Surrogate-model predictions

AlN, C substituting for N complexed with Na substituting for Al | ML-estimated hybrid DFT (HSE06) (remark: shallow levels aren't counted) | transition level above valence band (+4/+2) 0.89 eV
alpha-quartz SiO2 (space group P3221, #154), P substituting for Si complexed with Na in an interstitial position | estimated hybrid DFT (HSE06) (remark: shallow levels aren't counted) | transition level above valence band (0/-2) 7.5 eV
HfO2 (space group Pca21), W on Hf's site next to interstitial vanadium (V, which isn't a vacancy) | ML-hybrid DFT (HSE06) (remark: shallow levels aren't counted) | transition level above valence band (+4/+3) 2.49 eV